Output of a DFT surrogate for materials that may not exist (not first-principles results)

Q: What does ML-r²SCAN give for Ni<sub>5</sub>AlSe<sub>8</sub> [F-43m]?
A: The plasma frequency is 2.33 eV.

Q: What does ML-r²SCAN give for RbGe<sub>3</sub>As<sub>3</sub> [Pnma]?
A: The isotope-pure κ<sub>ph</sub> at T = 300 K, averaged over directions (BTE, r2SCAN) is 2.17 W m-1 K-1.

Task: estimate the ML-r²SCAN+rVV10 result for YRhOsS<sub>5</sub> [Pca2<sub>1</sub>].
Answer: effective mass of electrons 1.08 m_0

Q: What does ML-r²SCAN+D3 give for amorphous Sb30Si6S43Se21 (remark: a learned potential made the glass)?
A: The formation energy is -0.27 eV/atom.

Q: What does ML-r²SCAN give for TiAs2O7 [C2/c]?
A: The static dielectric constant is 17.8.

Task: estimate the ML-r²SCAN with HSE06's shift result for melt-quenched amorphous Si<sub>0.34</sub>Al<sub>0.33</sub>Ti<sub>0.24</sub>B<sub>0.09</sub>O<sub>1.79</sub> (remark: a learned potential made the glass; this method failed a lab check).
Answer: estimated Tauc gap 4.49 eV

Task: estimate the ML-r²SCAN+rVV10 result for monolayer MoTe2 on Ti2CCl2.
Answer: work per unit area to rigidly separate the interface 0.27 J/m²

Task: estimate the ML-r²SCAN+rVV10 result for ZnO(10-10) [P6<sub>3</sub>mc] on top of Pd<sub>7</sub>Se<sub>4</sub>(110) [P2<sub>1</sub>2<sub>1</sub>2] (remark: this method failed a lab check).
Answer: W<sub>sep</sub> 1.31 J/m²

Task: estimate the ML-r²SCAN with HSE06 band edges result for a Sc<sub>5</sub>Pb<sub>3</sub>/Ge(110) stack (remark: this method failed a lab check).
Answer: n-SBH 0.48 eV

Task: estimate the ML-r²SCAN result for a neutral missing Al atom (v<sub>Al</sub>) in Ba<sub>3</sub>AlRh [P4/nmm] (Al-rich).
Answer: formation enthalpy 1.77 eV

Task: estimate the ML-HSE result for FrIO<sub>3</sub> [R3m].
Answer: estimated band gap E<sub>g</sub> 4.30 eV

Task: estimate the ML-GGA-PBEsol result for Zr2RuRe3 [P63/mmc].
Answer: formation energy from the elements -0.37 eV/atom